Output of a DFT surrogate for possibly hypothetical materials (not simulated directly).

crystal  space group  case  functional  remark  result
Hf<sub>2</sub>CoRhSb<sub>2</sub>  Pm  -  ML-r2SCAN  -  low-frequency dielectric constant 23.3
K<sub>5</sub>MnO<sub>6</sub>  C2/m  300 K  ML-r2SCAN  -  lattice thermal conductivity κ<sub>pure</sub> of isotopically pure material 1.60 W/mK
orthorhombic RuAs<sub>2</sub>(001) with a fcc Pt(111) overlayer  -  -  ML-r2SCAN+rVV10  this method failed a lab check  W<sub>sep</sub> 3.42 J/m^2
SrPr<sub>6</sub>Sb<sub>2</sub>O<sub>15</sub>  Pca2<sub>1</sub>  -  ML-r2SCAN  -  m<sub>h</sub> 7.1 mₑ
CaTe<sub>8</sub>Ir<sub>4</sub>(1 0 1) slab  I4/m  -  ML-r2SCAN  -  WF 4.57 eV
NbGa<sub>11</sub>Co<sub>8</sub>Pt<sub>3</sub>  P2<sub>1</sub>2<sub>1</sub>2  -  ML-r2SCAN  -  shear modulus 76 GPa
SrAl<sub>2</sub>IrGa  P4/mmm  -  ML-r2SCAN  -  shear modulus 50 GPa
AgCs<sub>2</sub>NbS<sub>4</sub>  Ama2  -  ML-r2SCAN  -  high-frequency relative permittivity 3.85
tetragonal Cu<sub>2</sub>WS<sub>4</sub>(001)/cubic SrTiO<sub>3</sub>(110) heterojunction, lattice match 4  -  -  ML-r2SCAN+rVV10 with HSE06 band edges  -  valence band offset of Cu<sub>2</sub>WS<sub>4</sub> with respect to SrTiO<sub>3</sub> 0.65 eV
La<sub>3</sub>BiO  Pm-3m  V<sub>O</sub> migration, path: the easiest  ML-r2SCAN on a learned potential's paths  -  migration barrier 2.03 eV
In<sub>0.625</sub>Ga<sub>0.375</sub>As<sub>0.9375</sub>P<sub>0.0625</sub>/In<sub>0.25</sub>Al<sub>0.75</sub>As<sub>0.875</sub>Sb<sub>0.125</sub>, coherently strained to (110)-oriented InP  -  -  ML-HSE06 + spin-orbit coupling  this method failed a lab check  valence band offset of In<sub>0.625</sub>Ga<sub>0.375</sub>As<sub>0.9375</sub>P<sub>0.0625</sub> with respect to In<sub>0.25</sub>Al<sub>0.75</sub>As<sub>0.875</sub>Sb<sub>0.125</sub> 0.18 eV
amorphous Se65Si35 oxide  -  -  ML-r2SCAN+rVV10  a learned potential made the glass  Young's modulus 42.9 GPa
CuMg<sub>2</sub>GaS<sub>4</sub>  I-42m  H in an interstitial position  ML-r2SCAN with HSE06 band edges  further charges may be stable  trap level E<sub>t</sub> − E<sub>v</sub> (0/+) 1.63 eV
V<sub>4</sub>Zn<sub>5</sub>(1 0 7) slab  I4/mmm  -  ML-r2SCAN+rVV10  -  WF 4.33 eV
Ti<sub>7</sub>Ga<sub>2</sub>O<sub>17</sub>  Pm  -  ML-r2SCAN  -  B<sub>0</sub> 186 GPa
InZr<sub>2</sub>Zn  P4mm  -  ML-r2SCAN  -  plasma energy ħω_p 4.06 eV
Lu<sub>12</sub>Be<sub>3</sub>TeO<sub>21</sub>  P-1  -  ML-r2SCAN  -  m<sub>h</sub> 6.2 mₑ
R-3m Ba2PCl(0001) on P-3m1 ZrS2(0001)  -  -  ML-r2SCAN+rVV10  this method failed a lab check  W<sub>sep</sub> 0.34 J/m^2
Sr<sub>3</sub>Pd<sub>2</sub>Ag<sub>4</sub>  C2/m  -  ML-r2SCAN  -  estimated bandgap 0.00 eV
orthorhombic perovskite YScO<sub>3</sub>  -  Fe-for-Y substitution  ML-HSE06  further charges may be stable  trap level E<sub>t</sub> − E<sub>v</sub> (0/+) 0.79 eV
Li<sub>3</sub>PO<sub>4</sub>(110) (lithiophosphate type) covered by Al(111)  -  -  ML-r2SCAN+rVV10  this method failed a lab check  W<sub>sep</sub> 0.38 J/m^2
Si33C31  P42/mmc  -  ML-r2SCAN  -  B<sub>0</sub> 222 GPa
GaTeSe glass (atomic ratio Ga:Te:Se = 19:25:56)  -  -  ML-r2SCAN with HSE06's shift  a learned potential made the glass; this method failed a lab check  estimated optical band gap E<sub>g</sub> from the Tauc plot 0.90 eV
YScAlFeO<sub>6</sub>(1 -2 1) slab  P-1  from the bulk band edges  ML-HSE06  -  IP 7.32 eV
AlN(11−20) (wurtzite type) covered by Rh(001)  -  -  ML-r2SCAN+rVV10 with HSE06 band edges  -  φ<sub>Bn</sub> 3.32 eV
film of hexagonal Zr(0001) on cubic NaCl(100)  -  -  ML-r2SCAN+rVV10 with HSE06 band edges  this method failed a lab check  φ<sub>Bn</sub> 1.25 eV
La2Cu2Si  C2/c  (001) surface  ML-r2SCAN  -  WF 2.72 eV
Ti<sub>2</sub>Ga<sub>3</sub>–AlN(0001) interface  -  -  ML-r2SCAN with HSE06 band edges  this method failed a lab check  φ<sub>Bn</sub> 2.59 eV
Sr<sub>2</sub>MgPtO<sub>6</sub>(21-34) slab  R-3  -  ML-r2SCAN+rVV10  -  WF 5.28 eV
Ba<sub>7</sub>Fe<sub>3</sub>Ag<sub>8</sub>Au<sub>3</sub>  P6/mmm  -  ML-r2SCAN  -  plasma energy ħω_p 2.11 eV
CaMn<sub>4</sub>S<sub>8</sub>  R-3m  -  ML-r2SCAN  -  shear modulus 24.3 GPa
GaSb/InAlAs (37.5% In), coherently strained to (001)-oriented GaP  -  -  ML-HSE06 + spin-orbit coupling  this method failed a lab check  conduction band offset of In<sub>0.375</sub>Al<sub>0.625</sub>As with respect to GaSb 0.02 eV